A fitted model's guesses for possibly hypothetical materials (not first-principles results):

crystal & symmetry & theory & vib. free energy (600 K) [meV/atom] \\
\hline
zirconium nitride chloride (ZrNCl) & P21/c & ML-r2SCAN & -75 \\
Ca5In3 & P63/mcm & ML-r2SCAN & -217 \\
Nb2VFe2TeO8 & P-1 & ML-r²SCAN+U & -60 \\
FSn & P213 & ML-r2SCAN & -187 \\
tetragonal niobium oxyphosphate & - & ML-r2SCAN & -1 \\
sodium tetratungstate (Na2W4O13) & P21 & ML-r2SCAN & -49 \\
PbRuO4 & I41md & ML-r2SCAN & -60 \\
Sr4O3F2 & C2/m & ML-r2SCAN & -115 \\